compound  space group  system  functional  remark  result
H6C11N2O2F5  P-1  -  ML-HSE06  -  estimated bandgap energy 3.14 eV
SrLa2Si2  P4/mbm  -  ML-PBEsol  -  intrinsic resistivity at 300 K 100 micro-ohm cm
Sr3CaN2Cl2  Cm  -  ML-TASK  -  estimated bandgap energy 3.21 eV
Pt3Ga7  Im-3m  Ga and Pt on each other's sites, charge: 0  ML-r²SCAN  -  energy required to interchange two atoms on nearby lattice sites 1.95 eV
YScO2S  P4mm  (110) slab, from the bulk band edges  ML-r²SCAN  -  valence band maximum below the vacuum level 5.77 eV
Y2Lu4Hf6O21  C2/c  -  ML-GW (G0W0@r2SCAN)  -  estimated bandgap energy 6.63 eV
PdAgAu  I41/amd  -  ML-r²SCAN  -  Drude plasma energy ħΩ_p 6.40 eV
GaAlSiO4  R3c  -  ML-r²SCAN  -  hole effective mass 4.4 m_0
a-Mg0.4Al0.34Si0.26Ox  -  -  ML-r²SCAN  a learned potential made the glass  estimated E_gap (incl. tail states) 4.07 eV
C6H14Cl6N2Pt  R-3m  -  ML-HSE06+D3  -  ΔEf -0.38 eV per atom
Pu6Ag4B2Se5  P1  -  ML-r²SCAN  -  Drude plasma frequency calculated with r2SCAN 0.71 eV
CaTiSiO5  C2/c  F on O's site, in the growth that favours it most  ML-r2SCAN with HSE06 band edges  further charges may be stable  ΔHf (EF = E_VBM + Eg/2) -1.42 eV
Li2(BF4)F  C2  -  ML-r²SCAN  -  effective mass of electrons 0.74 m_0
Sc2O3  R-3  (0001) surface  ML-RPBE  -  adsorption energy of atomic hydrogen at the GGA-RPBE level 0.96 eV
SbFe2GdO6  P4/mcc  -  ML-r2SCAN+U and HSE06  -  low-frequency dielectric constant 25.1
Zr3Cu4Si2/GaN (0001)  -  -  ML-r2SCAN with HSE06 band edges  this method failed a lab check  n-SBH 0.52 eV